Estimated by a model fitted to DFT

Interstitial fluorine diffusion in 3C-CSi (1+ charge state) was studied in estimated HSE06, where its migration barrier equals 2.7 eV.

Interstitial scandium diffusion in zinc-blende AsGa (1+ charge state) was studied in ML-HSE06, where its migration barrier equals 1.43 eV.